# Values estimated by a neural network for known or invented materials (not first-principles results)

Ta2Si on GaAs(110) / ML-r²SCAN with HSE06 band edges (remark: this method failed a lab check) / electron Schottky barrier: 0.5 eV
Ge(001) with a TiRu overlayer / ML-r²SCAN with HSE06 band edges (remark: this method failed a lab check) / electron Schottky barrier: 0.5 eV
Si(001) with a PdBi2 overlayer / ML-r²SCAN with HSE06 band edges (remark: this method failed a lab check) / electron Schottky barrier: 0.6 eV
Si(111) with a ZrRu2 overlayer, with segregated Zr / ML-r²SCAN with HSE06 band edges (remark: this method failed a lab check) / electron Schottky barrier: 0.4 eV
c-BN(110) with a Zr3Au overlayer / ML-r²SCAN with HSE06 band edges (remark: this method failed a lab check) / electron Schottky barrier: 3.1 eV
Hf5Sn3 on GaN(10-10) / ML-r²SCAN with HSE06 band edges (remark: this method failed a lab check) / electron Schottky barrier: 0.6 eV
InAlP2(001) with a ZrC overlayer / ML-r²SCAN with HSE06 band edges (remark: this method failed a lab check) / electron Schottky barrier: 0.9 eV
Hf3Ge2 on β-Ga2O3(-201) / ML-r²SCAN with HSE06 band edges (remark: this method failed a lab check) / electron Schottky barrier: -0.2 eV
YB12 on N-terminated diamond(111) / ML-r²SCAN with HSE06 band edges (remark: this method failed a lab check) / electron Schottky barrier: 2.2 eV
IrO2 on H-terminated diamond(001) / ML-r²SCAN with HSE06 band edges (remark: this method failed a lab check) / electron Schottky barrier: 4.9 eV
RhBi on AlN(10-10) / ML-r²SCAN with HSE06 band edges (remark: this method failed a lab check) / electron Schottky barrier: 3.2 eV
O-terminated diamond(110) with a NbPt2 overlayer / ML-r²SCAN with HSE06 band edges (remark: this method failed a lab check) / electron Schottky barrier: 3.6 eV